ML estimates for materials that may not exist:

Ba2MgAs2 (space group Cmc21), Fe on Mg's site by ML-HSE06 hybrid DFT (remark: further charges may be stable) -> trap level Et − Ev (0/−) 1.31 eV
amorphous TiNbTaOx (Ti:Nb:Ta = 45:31:24) by ML-r2SCAN with HSE06's shift (remark: a learned potential made the glass; this method failed a lab check) -> predicted Tauc-plot optical bandgap 4.14 eV
Gd₁₅Ge₁₆LaO₄₈ (space group Cm) by ML-HSE06 hybrid DFT -> predicted energy band gap 3.61 eV
Ag5ZnSn (space group P4/mmm) by ML-r2SCAN meta-GGA -> formation energy 0.05 eV atom⁻¹
Lu₂SnS₄ (space group Pnma), (001) slab by ML-r2SCAN meta-GGA -> r2SCAN-calculated hydrogen adsorption energy ΔE_H 0.82 eV
Pa₂I₈Cl (space group C2/m) by ML-r2SCAN+rVV10 -> electron effective mass m* 10.4 m_0
Mg₂Ga₂Se₅ (space group Amm2) by ML-r2SCAN+rVV10 -> direction-averaged phonon thermal conductivity of the isotopically pure crystal at room temperature from the Boltzmann transport equation with r2SCAN 4.9 W/m-K
HfO₂ covered by Be₃Si, with 7 interfacial O atoms per nm² by ML-r2SCAN meta-GGA (remark: a learned potential made the glass) -> unrelaxed work of adhesion 3.83 J/m^2